ML estimates for possibly hypothetical materials (not simulated directly):

Crystal  Theory  Remark  Energy of formation from the elements [eV per atom]
amorphous Ta50Hf25La13Zr12 oxide  ML-r2SCAN+rVV10  a learned potential made the glass  -3.39
amorphous As48Ge17Se35  ML-r2SCAN+rVV10  a learned potential made the glass  -0.02
glassy Al-La-Si-Y (20 at.% La, 11 at.% Si and 6 at.% Y, balance Al)  ML-r²SCAN  a learned potential made the glass  -0.29
amorphous Ni55Co19Hf26  ML-r²SCAN  a learned potential made the glass  -0.25
B-Al-Nb glass (25 at.% Al and 12 at.% Nb, balance B)  ML-r²SCAN  a learned potential made the glass  -0.15
Se-Ge-In glass (24 at.% Ge and 16 at.% In, balance Se)  ML-r2SCAN+rVV10  a learned potential made the glass  -0.33
BYLaSiON glass (18.9 at.% B, 11.4 at.% Y, 7.6 at.% La, 4.2 at.% Si, 43.5 at.% O and 14.5 at.% N)  ML-r2SCAN+rVV10  a learned potential made the glass  -2.75
silicon niobium magnesium oxide glass (Si0.53Nb0.33Mg0.14O2.025)  ML-r2SCAN+rVV10  a learned potential made the glass  -2.90